monoclinic MnTaTe₄ (P2/m) / ML-r2SCAN+rVV10 / E_form -0.38 eV atom⁻¹
LiTlZrSe3 (P21/m) / ML-r2SCAN and r2SCAN+rVV10 / ε(0) 29.6